Estimates for ideal, clean interfaces

Q: What does ML-predicted r2SCAN+rVV10 give for V(110) on MgF$_2$(100) (remark: this method failed a lab check: a work of adhesion's change between two substrates)?
A: The work of separation is 0.81 J/m2.

Task: estimate the ML-predicted r2SCAN+rVV10 result for I4/mmm Pt2Si(101) on I4/mmm Ca4Bi2O(001) (remark: this method failed a lab check: work of separation).
Answer: work of separation 1.53 J/m2

Task: estimate the ML-predicted r2SCAN+rVV10 result for the tetragonal MoSi$_2$(001)/orthorhombic V$_2$B$_3$(010) interface.
Answer: work of separation 4.42 J/m2

Q: What does ML-predicted r2SCAN+rVV10 give for the orthorhombic PdSi(011)/cubic LaZn(110) interface?
A: The work of separation is 2.62 J/m2.

Task: estimate the ML-predicted r2SCAN+rVV10 result for the orthorhombic IrSi(101)/orthorhombic Ca$_2$Al$_2$O$_5$(110) interface (remark: this method failed a lab check: work of separation).
Answer: work of separation 1.46 J/m2

Q: What does ML-predicted r2SCAN+rVV10 give for P4/mmm FeNi(001) on Fm-3m PbTe(110) (remark: this method failed a lab check: work of separation)?
A: The work of separation is 1.36 J/m2.

Task: estimate the ML-predicted r2SCAN+rVV10 result for I41/a ZrGeO4(112) on Cmcm BaZnOS(110).
Answer: work of separation 1.54 J/m2

Q: What does ML-predicted r2SCAN+rVV10 give for Co(0001) on Ti-terminated Ti$_2$AlC(0001) (remark: this method has passed no lab check, and failed one on pairs that react)?
A: The work of separation is 4.83 J/m2.

Task: estimate the ML-predicted r2SCAN+rVV10 result for the cubic InAs(110)/rhombohedral RbTbSe$_2$(10$\bar{1}$4) interface.
Answer: work of separation 0.42 J/m2

Q: What does ML-predicted r2SCAN+rVV10 give for the orthorhombic Cu$_3$Sn(021)/hexagonal WC(10$\bar{1}$0) interface?
A: The work of separation is 2.51 J/m2.

Q: What does ML-predicted r2SCAN+rVV10 give for Al$_3$Sc(111) on YSi(010) (remark: this method has passed no lab check, and failed one on pairs that react)?
A: The work of separation is 1.81 J/m2.

Task: estimate the ML-predicted r2SCAN+rVV10 result for the trigonal BaSb$_2$O$_6$(10$\bar{1}$2)/tetragonal ZnGa$_2$Se$_4$(001) interface.
Answer: work of separation 1.33 J/m2

Q: What does ML-predicted r2SCAN+rVV10 give for the hexagonal Tl(10$\bar{1}$0)/tetragonal Ta$_2$Se(001) interface?
A: The work of separation is 0.56 J/m2.

Task: estimate the ML-predicted r2SCAN+rVV10 result for Pb(001) on LaOCl(001) (remark: this method failed a lab check: a work of adhesion's change between two substrates).
Answer: work of separation 0.28 J/m2

Task: estimate the ML-predicted r2SCAN+rVV10 result for Pm-3m ZrRh3(110) on P42/nmc Nb4O5(100).
Answer: work of separation 4.26 J/m2

Q: What does ML-predicted r2SCAN+rVV10 give for P-62m TaN(10-11) on C2/m Ni3Sn4(20-1)?
A: The work of separation is 2.21 J/m2.

Q: What does ML-predicted r2SCAN+rVV10 give for the trigonal Pr$_2$O$_2$S(0001)/cubic CaF$_2$(111) interface?
A: The work of separation is 1.34 J/m2.

Q: What does ML-predicted r2SCAN+rVV10 give for Pnma BaI2(001) on I41/amd TbAsO4(110)?
A: The work of separation is 0.49 J/m2.

Task: estimate the ML-predicted r2SCAN+rVV10 result for Fm-3m YP(100) on Pa-3 CuS2(100).
Answer: work of separation 1 J/m2

Q: What does ML-predicted r2SCAN+rVV10 give for the cubic MgPd(110)/hexagonal CaAgAs(10$\bar{1}$0) interface (remark: this method failed a lab check: work of separation)?
A: The work of separation is 1.87 J/m2.

Q: What does ML-predicted r2SCAN+rVV10 give for P-6m2 WN(10-10) on I4/m Ti4O5(100)?
A: The work of separation is 2.52 J/m2.

Q: What does ML-predicted r2SCAN+rVV10 give for the cubic CdS(110)/tetragonal La$_2$O$_2$Te(103) interface?
A: The work of separation is 0.69 J/m2.

Task: estimate the ML-predicted r2SCAN+rVV10 result for the hexagonal ZnO(11$\bar{2}$0)/cubic ZnSe(110) interface.
Answer: work of separation 0.8 J/m2

Task: estimate the ML-predicted r2SCAN+rVV10 result for the hexagonal AuSn(0001)/cubic Cu$_3$Au(100) interface.
Answer: work of separation 2.62 J/m2